A fitted model's guesses for possibly hypothetical materials (not first-principles results):

ML-DFT-HSE06 gives Ba3 Ge1 Mg1 N4 [Pnna] an estimated smallest direct gap of 2.5 eV.
ML-r2SCAN+rVV10 predicts that AgY5Se8 [F-43m] has an isochoric specific heat capacity (298 K) of 0.28 kJ/(kg K).
ML-r2SCAN+U gives Al3 Ca2 In9 O24 Si2 [I41/acd] a net magnetic moment μ of 0.00 μB/atom.
ML-DFT-r2SCAN gives MnTlIrPd2O9 [P312] a density of states at the Fermi energy of 0.20 per eV per atom.
ML-r2SCAN+U gives GeCoSnO4 [Imma] an E(VB) − E(VB−1) in the spin channel of the valence-band maximum of 0.08 eV.
ML-DFT-r2SCAN predicts that Ag1 Pd2 [I4/mmm] has a resistivity × MFP along the best axis of 8 ×10⁻¹⁶ Ω m².
ML-DFT-r2SCAN gives B2 O6 Sn1 Zr1 [R-3] a Debye temperature of 480 K.
ML-r2SCAN+rVV10 gives FrK4Br5 [Immm] a cohesive energy per atom with spin-orbit coupling (SOC) of 3.1 eV per atom.